Surrogate-model predictions for materials that may not exist (not first-principles results):

crystal	theory	remark	formation energy [eV/atom]
amorphous 48HfO$_{2}$·29SiO$_{2}$·12TiO$_{2}$·11MgO	ML-r2SCAN+rVV10	a learned potential made the glass	-3.4